Learned estimates of DFT results for materials that may not exist.

Calculations on tetragonal LuCa3PS3 (P4/mmm) with ML-DFT-r2SCAN yield a G of 51 GPa.
With ML-DFT-r2SCAN, we obtain for Be at the Al position (Be_Al) in hexagonal AlN (P6_3mc) (remark: further charges may be stable) a (0/-) defect level above the top of the valence band of 1.19 eV.
With an ML model of a dielectric-dependent hybrid+SOC, we obtain for KNbO3/AgNbO3 on Sr0.5Ca0.5HfO3(001) (remark: this method failed a lab check) a valence-band offset (KNbO3 minus AgNbO3) of -0.54 eV.
Calculations on orthorhombic Be5CuHf3 (Cmc2_1) with ML-DFT-r2SCAN yield a compression modulus of 129 GPa.
With ML-DFT-r2SCAN, we obtain for a neutral Ti vacancy defect (Vac_Ti) in monoclinic Al8Ti (C2/m) (titanium-rich environment) a formation energy of 2.03 eV.
With ML-r²SCAN+rVV10, we obtain for monoclinic KAt2I6 (C2/c) an estimated bandgap of 0.35 eV.
Calculations on amorphous Sn74Au14La12 oxynitride with 71% N with ML-r²SCAN with HSE06's shift (remark: a learned potential made the glass; this method failed a lab check) yield an estimated optical gap E_opt from Tauc extrapolation of 1.74 eV.
Calculations on the interchange of one Si atom and one Nb atom in orthorhombic NbSi2 (Cmcm) (charge: 0) with ML-DFT-r2SCAN yield a formation energy of a close antisite pair of 4.20 eV.
With ML-r²SCAN+rVV10 with HSE06 band edges, we obtain for a Re (0001) coating on diamond-structured C (001) an n-type Schottky barrier of 4.37 eV.
Calculations on tetragonal PtNi3In21Al5 (P4mm) with ML-DFT-r2SCAN yield a Drude plasma energy ħΩ_p of 4.94 eV.
Calculations on monoclinic In2Ca3As4 (C2/m) with ML-r²SCAN+rVV10 yield an estimated bandgap of 0.33 eV.
Calculations on the (0001) surface of Ni2IrZn3 (P-3m1) with an ML model of the study of adsorption in HSE06+D4 (starting from r²SCAN's structures) yield an energy change on sulfur adsorption using the HSE06 hybrid functional with Grimme's D4 dispersion of -1.75 eV.
Calculations on an a-Nb0.7Si0.3O2.35/GaP stack with ML-r²SCAN with hybrid band edges (remark: a learned potential made the glass; this method failed a lab check) yield a conduction-band offset (Nb0.7Si0.3O2.35 minus GaP) of 0.29 eV.
Calculations on the (10-17) surface of La3Co7C2 (R-3m) with an ML model of the study of adsorption in HSE06 (starting from r²SCAN's structures) yield a HSE06 adsorption energy of CO of -2.73 eV.
With ML-r²SCAN+rVV10, we obtain for Al26.8Hf7.6Zr3.4O62.2 glass (remark: a learned potential made the glass) a tensile modulus of 155 GPa.
Calculations on ferroelectric orthorhombic HfO2 (210) deposited on tetragonal Ga2AsP (112) [zincblende (110)], coincidence cell 3 with ML-r²SCAN+rVV10 (remark: this method failed a lab check) yield a W_sep of 1.12 J/m^2.